Approximate values from a learned model for known or invented materials (not simulated directly)

## Al0.6875Ga0.3125As0.75P0.25/GaAsP (43.75% P) interface (substrate: GaAs(110))
ML-HSE06 with spin–orbit coupling results
remark: this method failed a lab check
conduction-band offset (GaAs0.5625P0.4375 minus Al0.6875Ga0.3125As0.75P0.25): -0.03 eV

## Tl3CdBr2Cl3 (C2/m), O on Cl's site
an ML model of the study of a defect (r2SCAN+rVV10, against HSE06's band edges, with one trapped carrier's self-interaction removed) results
remark: further charges may be stable
defect formation energy E_f (E_F at midgap, most favorable chemical potentials): 0.78 eV

## Hf0.8Ta0.2O2.1 on a 1L-MoTe2 substrate
ML-r2SCAN with hybrid band edges results
remark: a learned potential made the glass; this method failed a lab check
ΔE_c (Hf0.8Ta0.2O2.1 minus MoTe2): 1.40 eV

## InN(10-10) [P6_3mc] grown on SiB3(010) [Imma]
ML-r2SCAN+rVV10 with HSE06 band edges results
valence-band offset (InN minus SiB3): -0.31 eV

## ScCu2Y (Fm-3m, cubic), (110) face
ML-DFT-r2SCAN results
WF: 3.35 eV

## Hf2ZrCu4Si4 (Immm, orthorhombic)
ML-DFT-r2SCAN results
predicted band gap E_g: 0.00 eV

## MgO-SiO2-Sc2O3 glass (41.1 mol% SiO2 and 8.1 mol% Sc2O3, balance MgO)
ML-DFT-HSE06 results
remark: a learned potential made the glass
predicted E_g (with band tails): 5.46 eV

## Ca8Bi5S (F-43m, cubic), neutral S vacancy (V_S), sulfur-rich environment
ML-DFT-r2SCAN results
ΔE_f: 4.56 eV

## KLi3PbO4 (P-1)
ML-DFT-r2SCAN results
total (electronic + ionic) dielectric constant: 10.3

## Ba4As2O(001) [I4/mmm]/4H SiC(11-20)
ML-r2SCAN+rVV10 results
remark: this method failed a lab check
W_sep: 1.24 J m⁻²

## ZnAl2S4 (Cmc2_1, orthorhombic)
ML-DFT-r2SCAN results
remark: without LO-TO splitting
ω_max(Γ): 492 cm^-1

## Si0.85W0.15O2.15 glass
ML-r2SCAN with HSE06's shift results
remark: a learned potential made the glass; this method failed a lab check
predicted optical band gap (Tauc): 4.92 eV

## amorphous Sb43As15S25In17
ML-r2SCAN with HSE06's shift results
remark: a learned potential made the glass; this method failed a lab check
predicted optical band gap (Tauc): 0.31 eV

## amorphous Y0.7Si0.3O1.41N0.16 on InP
ML-r2SCAN with hybrid band edges results
remark: a learned potential made the glass; this method failed a lab check
ΔE_c (Y0.7Si0.3O1.41N0.16 minus InP): 2.79 eV

## P-31c Ti6O(0001) on Pnma Sr2Sn(100)
ML-r2SCAN+rVV10 with HSE06 band edges results
remark: this method failed a lab check
n-type barrier height: -0.05 eV

## amorphous Al53Si25Y22 oxide
ML-DFT-r2SCAN results
remark: a learned potential made the glass
ΔE_form: -3.23 eV atom⁻¹